ML estimates for possibly hypothetical materials (not first-principles results).

[ML-r2SCAN+rVV10] 1L α-In2Se3 (octahedral In down) supported on Ag (100): work per unit area to rigidly separate the interface = 0.91 J/m²
[ML-r2SCAN] Ta3YSi4 [Cmcm, no. 63]: estimated E_gap = 0.00 eV
[ML-r2SCAN] Pt3Os/Al2O3 gate stack (remark: a learned potential made the glass; this method failed a lab check): Φ_m,eff = 5.19 eV
[ML-r2SCAN] NaBiF4 [P4/mmm, no. 123]: modulus of rigidity = 31.7 GPa
[ML-r2SCAN+rVV10] a-Sb-Si-Ge (25 at.% Si and 7 at.% Ge, balance Sb) (remark: a learned potential made the glass): mass density (ρ) = 5.43 g/cm³
[ML-r2SCAN+rVV10] trigonal CuScS2 (11-20) with an orthorhombic KCuO2 (010) overlayer (remark: this method failed a lab check): work per unit area to separate the interface into two free surfaces = 0.48 J/m²
[ML-r2SCAN+rVV10] amorphous Ge-doped TiO2 (21 cation % Ge) (remark: a learned potential made the glass): elastic modulus = 105 GPa
[ML-HSE06 + SOC] MgxZn1−xO (x = 0.25)/InxAl1−xN (x = 0.25) heterostructure (substrate: GaN(0001)) (remark: this method failed a lab check): band offset VBM(Mg0.25Zn0.75O) − VBM(In0.25Al0.75N) = 0.08 eV
[ML-r2SCAN+rVV10 with HSE06 band edges] 1L ZrNCl supported on Ag (110) (remark: this method failed a lab check): Schottky barrier height for electrons = 0.08 eV
[ML-r2SCAN] SrIn(BO3)F2 [P-62c, no. 190]: lattice contribution to the thermal conductivity at 300 K (directional average, single isotope per element, r2SCAN + BTE) = 1.03 W/m-K
[ML-r2SCAN] Mn20Ni9Sb16Ir3 [Pmn21, no. 31]: modulus of rigidity = 43.4 GPa
[ML-r2SCAN] Zn15Ag4Au2 [I41/amd, no. 141], pair of Ag_Zn and Zn_Ag antisite defects, charge: 0: formation energy of a close antisite pair = -0.19 eV